BaSe (Fm-3m), Ba migration by the interstitial mechanism, charge: 2, path: the easiest / ML-r2SCAN+rVV10 on a learned potential's paths / migration barrier 0.77 eV